Estimated by a model fitted to DFT

Fm-3m Co2MnAl(100) on Fm-3m K2Te(110) | estimated r2SCAN+rVV10 (remark: this method failed a lab check: work of separation) | work of separation: 0.91 J/m²
monoclinic tantalum diarsenide (10-1) covered by orthorhombic titanium digermanide (010) | estimated r2SCAN+rVV10 | work of separation: 1.73 J/m²
monoclinic strontium metaniobate (010) covered by monoclinic Cu2SiSe3(010) | estimated r2SCAN+rVV10 | work of separation: 0.74 J/m²
cementite-type Cr3C(001) covered by hexagonal copper(II) sulfide (0001) | estimated r2SCAN+rVV10 | work of separation: 3.94 J/m²
Fm-3m K2O(111) on Cmcm La3TaO7(110) | estimated r2SCAN+rVV10 | work of separation: 1.42 J/m²
P63/mcm Nb5N6(10-10) on P4/mmm CuAu(001) | estimated r2SCAN+rVV10 | work of separation: 3.13 J/m²
hexagonal aluminum nitride (0001)A covered by cubic trimolybdenum silicide (111) | estimated r2SCAN+rVV10 (remark: this method failed a lab check: work of separation) | work of separation: 3.4 J/m²
α-V3S(110) covered by hexagonal hafnium diboride (10-11) | estimated r2SCAN+rVV10 | work of separation: 4.06 J/m²
Im-3m Ta(111) on I4/mmm Pa(110) | estimated r2SCAN+rVV10 | work of separation: 4.25 J/m²
Imm2 Cu2GeTe3(121) on P63/mmc Lu(10-10) | estimated r2SCAN+rVV10 | work of separation: 2.86 J/m²
Pm-3m NdCd(110) on P6/mmm VB2(10-12) | estimated r2SCAN+rVV10 | work of separation: 2.96 J/m²
P4/nmm AgLaOS(102) on F-43m InP(110) | estimated r2SCAN+rVV10 | work of separation: 0.79 J/m²
orthorhombic yttrium fluoride (010) covered by orthorhombic Hf3AlN(010) | estimated r2SCAN+rVV10 (remark: this method failed a lab check: work of separation) | work of separation: 1.05 J/m²
Pnma TiB(210) on P42/mnm TaO2(110) | estimated r2SCAN+rVV10 | work of separation: 2.34 J/m²
Ce(001) on LaScO3(100) (orthorhombic perovskite structure) | estimated r2SCAN+rVV10 (remark: this method failed a lab check: a work of adhesion's change between two substrates) | work of separation: 1.7 J/m²
tetragonal TiGa3(001) covered by fcc gold(110) | estimated r2SCAN+rVV10 | work of separation: 2.67 J/m²